Surrogate-model predictions for real and hypothetical materials (not simulated directly):

Task: estimate the ML-r²SCAN result for trirutile Li2GeF6.
Answer: electronic permittivity 2.1

Q: What does ML-r²SCAN give for Pt4GeSi3 (Pm, #6)?
A: The plasma frequency is 4.6 eV.

Q: What does ML-r²SCAN give for the (102) surface of ZrTa4Ir5 (P4/mmm)?
A: The work function is 4.5 eV.

Task: estimate the ML-r²SCAN result for ZnIr3Pt3Rh (P-42m, #111).
Answer: plasma frequency 5.1 eV

Q: What does ML-HSE06 give for Cs2LiCeBr6 (Fm-3m)?
A: The estimated band gap is 4.6 eV.

Task: estimate the ML-r²SCAN+U and HSE06 result for BeV4O10 (R-3, #148).
Answer: electronic permittivity 4.0

Task: estimate the ML-r²SCAN+rVV10 result for C17H14O5Se (P-1, #2).
Answer: hole mass 8 m_e

Task: estimate the ML-r²SCAN result for V9WO20 (R3, #146).
Answer: shear modulus 85 GPa